A fitted model's guesses for known or invented materials.

At the ML-r2SCAN level, InRh2Ge2C [P4/mmm, #123] shows a lowest-energy plasmon of 16.6 eV.
At the ML-r2SCAN level, DyPt2In [P63/mmc] shows a lowest-energy plasmon of 12.7 eV.
At the ML-r2SCAN level, Ta2ZrPtOs2Al3 [P4mm, #99] shows a lowest-energy plasmon of 20.3 eV.
At the ML-r2SCAN level, CaMg4Sc3Sb2Ru2 [P-31m] shows a lowest-energy plasmon of 13.8 eV.
At the ML-r2SCAN level, CaHfZn2 [P4/mmm] shows a lowest-energy plasmon of 12.9 eV.
At the ML-r2SCAN level, Zr10Ag2BiAs3 [P-62m] shows a lowest-energy plasmon of 16.7 eV.
At the ML-r2SCAN level, PdCu2Zn [I-4m2, #119] shows a lowest-energy plasmon of 10.9 eV.
According to ML-r2SCAN, Nb4W3Cr4 [C2/m] has a lowest-energy plasmon of 11.7 eV.
At the ML-r2SCAN level, ScMnPt4 [F-43m, #216] shows a lowest-energy plasmon of 11.5 eV.
At the ML-r2SCAN level, TiV2Fe [Immm, #71] shows a lowest-energy plasmon of 10.8 eV.
At the ML-r2SCAN level, TiCuIr [P63/mmc, #194] shows a lowest-energy plasmon of 12.8 eV.
At the ML-r2SCAN level, Sr3Al2Pd4 [C2/m] shows a lowest-energy plasmon of 8.9 eV.
At the ML-r2SCAN level, HfVCSi [P1, #1] shows a lowest-energy plasmon of 20.5 eV.
At the ML-r2SCAN level, BaMg9Pt2 [I41/amd, #141] shows a lowest-energy plasmon of 10.2 eV.
According to ML-r2SCAN, Cs4Cu3Ir2Pd6 [C2/c, #15] has a lowest-energy plasmon of 7.3 eV.
According to ML-r2SCAN, LaCu2B2 [I4/mmm, #139] has a lowest-energy plasmon of 14.1 eV.
At the ML-r2SCAN level, Sr2AuCu3 [Cm] shows a lowest-energy plasmon of 7.9 eV.
At the ML-r2SCAN level, TiCoZn2 [F-43m, #216] shows a lowest-energy plasmon of 14.8 eV.
At the ML-r2SCAN level, Ti2GaNi [P4/mmm] shows a lowest-energy plasmon of 15.8 eV.
At the ML-r2SCAN level, ScHf2Zr [Imm2, #44] shows a lowest-energy plasmon of 10.6 eV.
According to ML-r2SCAN, LaMg2Sn2 [P4/mmm, #123] has a lowest-energy plasmon of 12.4 eV.
According to ML-r2SCAN, Zr6RhAl2 [P-62m] has a lowest-energy plasmon of 15.8 eV.
At the ML-r2SCAN level, Ni4GeP [Pnma, #62] shows a lowest-energy plasmon of 20.6 eV.
According to ML-r2SCAN, ThTi2Si2 [I4/mmm, #139] has a lowest-energy plasmon of 16.0 eV.
According to ML-r2SCAN, Au2PdAl [Fmmm, #69] has a lowest-energy plasmon of 14.1 eV.
At the ML-r2SCAN level, Mg3Pd2CuAu3 [P-62m, #189] shows a lowest-energy plasmon of 10.5 eV.
According to ML-r2SCAN, VRh6Zn [P4/mmm, #123] has a lowest-energy plasmon of 13.8 eV.
According to ML-r2SCAN, Cu2MgIn2Al7 [R-3m, #166] has a lowest-energy plasmon of 14.2 eV.
According to ML-r2SCAN, CoMo2Pt3 [Cmmm, #65] has a lowest-energy plasmon of 13.9 eV.
At the ML-r2SCAN level, La3ZnIn3 [C2/m, #12] shows a lowest-energy plasmon of 11.7 eV.
According to ML-r2SCAN, Ag4Au2Ga5 [P3121, #152] has a lowest-energy plasmon of 11.3 eV.
At the ML-r2SCAN level, Tb2Mg4NiRh7W [P-3, #147] shows a lowest-energy plasmon of 12.8 eV.